# Approximate values from a learned model

| formula | space group | system | method | ionisation energy [eV] |
|---|---|---|---|---|
| CaBeTe2 | I-42d | (102) surface | ML-r2SCAN+rVV10 | 5.24 |
| (001) CsSi₂N₃ surface | Cmc2₁, No. 36 | - | ML-r2SCAN+rVV10 | 2.75 |
| (114) Na₃Sr₃Y₂Sn₂I₁₉ surface | Immm, No. 71 | - | ML-r2SCAN meta-GGA | 5.94 |
| N10H17 | P-1 | (111) surface | ML-r2SCAN+rVV10 | 4.34 |